Note: every value here is a machine-learned estimate of the named method's result; none was calculated or measured. Some random noise has been added.

The ML-HSE06 value of the pairing energy (isolated neutral defects minus neutral pair, positive if bound) for silicon containing the Ru interstitial and a single Pd interstitial as nearest neighbours is about 1.1 eV.
The ML-HSE06 prediction for the vacancy-dopant cluster binding energy (amount by which the neutral cluster lies below all its isolated neutral parts) of the Bi3V complex in Ge (Fd-3m) is about 4.9 eV.
With exchange and correlation described by ML-HSE06, the neutral-pair binding energy (positive when the pair is more stable than its separate neutral parts) for an interstitial O atom and Cd occupying one Ge site on neighbouring sites in Ge is about -0.01 eV.
Question: For a complex of one Be atom in place of a host Si atom and one Be atom in place of a host Si atom at nearest-neighbour separation in silicon, what is the complex binding energy (sum of the two neutral formation energies minus that of the neutral pair) in ML-HSE06? Answer: about 1.03 eV.
Note that the ML-HSE06 binding energy (energy released when two neutral defects form a neutral pair) for the 1NN complex of one Br atom in place of a host Ge atom with the N-on-Ge substitution in germanium is 2.2 eV.
Evaluating the pair stabilization energy (energy saved by combining two neutral defects into a neutral complex) for the 1NN complex of one Nb atom in place of a host Si atom with an interstitial Pt atom in SiGe, ordered as zinc blende (the real alloy is random) with ML-HSE06 gives 2.1 eV.
Modelling one Be atom in place of a host Si atom with Cu substituting for Si as its nearest neighbour in SiGe (F-43m) with ML-HSE06, one finds that the binding energy (separated minus paired, all defects neutral) is about -0.08 eV.
Within ML-HSE06, the binding energy for Pt on a host lattice site directly beside one Sc atom in an interstitial position in silicon (remark: all defects neutral) comes to 1.78 eV.
Entry for the nearest-neighbour pair of substitutional W on the Ge site and substitutional F on the Ge site in SiGe (F-43m): ML-HSE06 binding energy (separated minus paired, all defects neutral) = about 1.3 eV.
Q: What is the ML-HSE06 pair dissociation energy (energy needed to split the neutral pair into isolated neutral defects) for a pair of adjacent defects in SiGe (F-43m) comprising Li at a site normally held by Ge and As on the Si sublattice? A: 2.36 eV.
